Machine-learning estimates, not calculations

When Pm-3m SrMg(100) on P-31m Li2ZrF6(10-10) is calculated with ML-estimated r2SCAN+rVV10 (remark: this method failed a lab check: work of separation), the separation work is 0.37 J/m².
We ran ML-estimated r2SCAN+rVV10 on NiGe(011) (Pnma) on Cs2Se3(110) (Cmc2_1) (remark: this method failed a lab check: work of separation) and found that its separation work is 0.64 J/m².
We ran ML-estimated r2SCAN+rVV10 on I4/mcm TiSb2(112) on R-3m PdCoO2(01-12) and found that its separation work is 1.92 J/m².
When MgAu(111) (Pm-3m) on Y2BiO2(101) (I4/mmm) is calculated with ML-estimated r2SCAN+rVV10, the separation work is 1.33 J/m².